Machine-learning estimates, not calculations

YSe (100) grown on Bi2O2Se (103) was studied in ML-r2SCAN+rVV10 (remark: this method failed a lab check: work of separation), where its work of separation (WoS) equals 1.6 J/m2.
body-centered cubic W (110) grown on Sr2NBr (0001) was studied in ML-r2SCAN+rVV10 (remark: this method failed a lab check: work of separation), where its work of separation (WoS) equals 0.5 J/m2.
P4/mmm MnPd(110) on P21/m HfSe3(001) was studied in ML-r2SCAN+rVV10 (remark: this method failed a lab check: work of separation), where its work of separation (WoS) equals 1.3 J/m2.
Within ML-r2SCAN+rVV10, YRh2 (100) grown on TiGa3 (001) is found to have a work of separation (WoS) of 4 J/m2.
Within ML-r2SCAN+rVV10, SrHg (100) grown on WC (10-10) is found to have a work of separation (WoS) of 2.6 J/m2.
Within ML-r2SCAN+rVV10, La2BiO2 (101) grown on TaN (10-10) (P-62m) is found to have a work of separation (WoS) of 2.2 J/m2.
VN (100) grown on 4H SiC (11-20) was studied in ML-r2SCAN+rVV10 (remark: this method failed a lab check: work of separation), where its work of separation (WoS) equals 2 J/m2.
NbIr (110) grown on Cu (110) was studied in ML-r2SCAN+rVV10, where its work of separation (WoS) equals 3.6 J/m2.
P63/mmc Li3As(0001) on P-3m1 SnSe2(0001) was studied in ML-r2SCAN+rVV10, where its work of separation (WoS) equals 0.5 J/m2.
Within ML-r2SCAN+rVV10, Ni(001) on SiO2(111) (α-cristobalite structure) (remark: this method failed a lab check: a work of adhesion's change between two substrates) is found to have an interfacial cleavage energy of 1.1 J/m2.
Within ML-r2SCAN+rVV10, LiGa (111) grown on Ni2Si (001) is found to have a work of separation (WoS) of 2.2 J/m2.
Within ML-r2SCAN+rVV10, Fm-3m Pt(100) on Cmc21 Y3GaO6(110) (remark: this method failed a lab check: work of separation) is found to have a work of separation (WoS) of 1.4 J/m2.